Surrogate-model predictions

4H-SiC, cobalt at a silicon site next to fluorine on the carbon site / surrogate HSE06 (remark: shallow levels aren't counted) / location of ε(-1/-2) above the valence band edge: 3.13 eV
m-ZrO2, complex of substitutional O on the Zr site and S on the O sublattice at nearest-neighbour separation / ML-HSE06 (remark: shallow levels aren't counted) / transition level above valence band (+6/+4): 0.8 eV
alpha-GaN, nearest-neighbor pair of an extra, interstitial O atom and P replacing a Ga atom / ML-predicted HSE06 (remark: shallow levels aren't counted) / +2/0 level below the conduction band minimum: 1.5 eV
C (space group Fd-3m), nearest-neighbor pair of an extra, interstitial Cl atom and substitutional O on the C sublattice / ML-estimated HSE06 (remark: shallow levels aren't counted) / ε(+1/0) referenced to the valence band edge: 2.18 eV
wurtzite AlN, nearest-neighbour pair of Zn on the Al sublattice and Zr substituting for Al / surrogate HSE06 (remark: shallow levels aren't counted) / transition level for +1/0 relative to the VBM: 0.4 eV
2H-MoS2 (space group P63/mmc), nearest-neighbour configuration of one Al atom in place of a host Mo atom and a single C atom replacing S / ML-predicted HSE06 (remark: shallow levels aren't counted) / ε(-1/-2) above the valence band maximum: 0.69 eV
m-HfO2, In_Hf substitution next to a Hf vacancy / ML-predicted HSE06 (remark: shallow levels aren't counted) / location of ε(-3/-5) above the valence band edge: 2.44 eV
β-Ga2O3, Zr on Ga's site next to interstitial C / ML-estimated HSE06 / fixed-charge binding energy for Zr_Ga(+1) + C_i(0) → Zr_Ga–C_i(+1): 0.25 eV
MgO (space group Fm-3m), Na on Mg's site next to Y on Mg's site / surrogate HSE06 / binding energy of the complex formed via Na_Mg(-1) + Y_Mg(+1) → Na_Mg–Y_Mg(0): 0.43 eV
wurtzite ZnO, Ti_i carrying total charge +2 / ML-estimated r2SCAN / hopping barrier for long-range diffusion: 1.14 eV
c-Si, S substituting for Si next to the Ni_i defect / ML-HSE06 (remark: shallow levels aren't counted) / thermodynamic charge transition level (+1/0) from the valence band: 0.68 eV
h-BN, complex of a Ni atom occupying a B site and Se at a N site / ML-estimated HSE06 / binding energy (positive if they attract) (Fermi level at mid-gap): 2.26 eV
zinc-blende GaP, diffusing As interstitials carrying total charge -1 / surrogate r2SCAN / hopping barrier for long-range diffusion: 0.8 eV
α-Al2O3, 1NN complex of the K interstitial with one Be atom in place of a host Al atom / ML-HSE06 (remark: shallow levels aren't counted) / ε(+1/0) − E_V: 0.88 eV
quartz (SiO2) (space group P3221), S_O-F_i pair / estimated HSE06 / equilibrium binding energy at mid-gap: 0.57 eV
HfZrO4 (space group Pc), Sr substituting for Hf directly beside the Na-on-Zr substitution, an ordered alloy / surrogate HSE06 (remark: shallow levels aren't counted) / position of the -3/-5 level above the VBM: 2.14 eV
rutile GeO2, As interstitial in the +5 charge state / estimated HSE06 / migration barrier: 1.29 eV
bixbyite In2O3 (space group Ia-3), Hf atom occupying an In site paired with interstitial Cu / ML-HSE06 / binding energy (positive if they attract) (Hf_In(+1) + Cu_i(+1) → Hf_In–Cu_i(+2)): -0.25 eV
beta-Si3N4, nearest-neighbour configuration of a single C atom replacing Si and the C-on-Si substitution / ML-predicted HSE06 / binding energy (positive if they attract) (C_Si(-2) + C_Si(-2) → C_Si–C_Si(-4)): 0.35 eV